Approximate values from a learned model for materials that may not exist

[ML-r2SCAN meta-GGA] Ca4Ag3Pd (Pmm2): interband ε2 (1.5 eV) = 16.2
[ML-r2SCAN meta-GGA] La2PtPd3P4 (P-4m2): interband ε2 (1.5 eV) = 14.4